Estimates for ideal, clean interfaces

According to estimated r²SCAN+rVV10, ZrGe$_{2}$(001)/K$_{2}$SO$_{4}$(001) (remark: this method failed a lab check: work of separation) has an ideal work of separation (W$_{sep}$) of 0.7 J m⁻².
According to estimated r²SCAN+rVV10, Cd(0001)/PtSn(10$\bar{1}$1) has an ideal work of separation (W$_{sep}$) of 2 J m⁻².
At the estimated r²SCAN+rVV10 level, Re(0001)/WC(10$\bar{1}$0) shows an ideal work of separation (W$_{sep}$) of 5.7 J m⁻².
According to estimated r²SCAN+rVV10, TiH$_{2}$(112)/AuSn$_{4}$(010) has an ideal work of separation (W$_{sep}$) of 1.3 J m⁻².
At the estimated r²SCAN+rVV10 level, FeGa$_{3}$(101)/CsN$_{3}$(112) shows an ideal work of separation (W$_{sep}$) of 0.8 J m⁻².
According to estimated r²SCAN+rVV10, TaTe$_{4}$(100)/SiC$_{2}$N$_{4}$(100) (remark: this method failed a lab check: work of separation) has an ideal work of separation (W$_{sep}$) of 0.6 J m⁻².
At the estimated r²SCAN+rVV10 level, CoAl(110) deposited on Sc$_{2}$Si$_{2}$O$_{7}$(110) (thortveitite type) (remark: this method failed a lab check: a work of adhesion's change between two substrates) shows a separation work of 0.8 J m⁻².
According to estimated r²SCAN+rVV10, RuAl(110) deposited on In$_{2}$O$_{3}$(0001) (corundum structure) (remark: this method failed a lab check: a work of adhesion's change between two substrates) has a separation work of 1.7 J m⁻².
According to estimated r²SCAN+rVV10, SrGa$_{4}$(112)/TaP(101) has an ideal work of separation (W$_{sep}$) of 2 J m⁻².
According to estimated r²SCAN+rVV10, Na(110) deposited on O-terminated PtCoO$_{2}$(01$\bar{1}$1) (delafossite type) (remark: this method has passed no lab check, and failed one on pairs that react) has a separation work of 1.8 J m⁻².
According to estimated r²SCAN+rVV10, Pt$_{2}$Ge$_{3}$(100)/Ta$_{2}$N(10$\bar{1}$0) has an ideal work of separation (W$_{sep}$) of 3.4 J m⁻².
At the estimated r²SCAN+rVV10 level, Cu(111) deposited on PdSi(111) (MnP type) (remark: this method has passed no lab check, and failed one on pairs that react) shows a separation work of 2.7 J m⁻².
At the estimated r²SCAN+rVV10 level, ZrPtGe(100)/GaAs(100) (remark: this method failed a lab check: work of separation) shows an ideal work of separation (W$_{sep}$) of 3 J m⁻².
At the estimated r²SCAN+rVV10 level, HfMo$_{2}$(100)/Bi$_{4}$Ge$_{3}$O$_{12}$(100) (remark: this method failed a lab check: work of separation) shows an ideal work of separation (W$_{sep}$) of 3.5 J m⁻².
At the estimated r²SCAN+rVV10 level, NiB(110)/cubic CuI(110) (remark: this method failed a lab check: work of separation) shows an ideal work of separation (W$_{sep}$) of 1.3 J m⁻².
At the estimated r²SCAN+rVV10 level, hexagonal Co(0001)/Pt(100) shows an ideal work of separation (W$_{sep}$) of 4.6 J m⁻².
According to estimated r²SCAN+rVV10, ZrTe$_{5}$(010)/BaTe$_{3}$(100) (remark: this method failed a lab check: work of separation) has an ideal work of separation (W$_{sep}$) of 0.2 J m⁻².
According to estimated r²SCAN+rVV10, Pmmn Ag3Sn(100) on P-3m1 Co2AlSi2(0001) has an ideal work of separation (W$_{sep}$) of 1.6 J m⁻².
At the estimated r²SCAN+rVV10 level, Li(100)/ScNi$_{2}$(110) shows an ideal work of separation (W$_{sep}$) of 2.2 J m⁻².
According to estimated r²SCAN+rVV10, Hf(0001)/YCu$_{5}$(0001) has an ideal work of separation (W$_{sep}$) of 3.6 J m⁻².
According to estimated r²SCAN+rVV10, Al$_{3}$Sc(111) deposited on K-terminated KMgF$_{3}$(001) (cubic perovskite type) (remark: this method failed a lab check: a work of adhesion's change between two substrates) has a separation work of 0.3 J m⁻².
At the estimated r²SCAN+rVV10 level, Fm-3m Pt(110) on P63/mmc Nb2GaC(0001) shows an ideal work of separation (W$_{sep}$) of 6.1 J m⁻².
At the estimated r²SCAN+rVV10 level, Fm-3m Au(110) on I4/mmm Pt2Si(101) shows an ideal work of separation (W$_{sep}$) of 2.4 J m⁻².
According to estimated r²SCAN+rVV10, NbO(110)/cubic C(100) (remark: this method failed a lab check: work of separation) has an ideal work of separation (W$_{sep}$) of 3.1 J m⁻².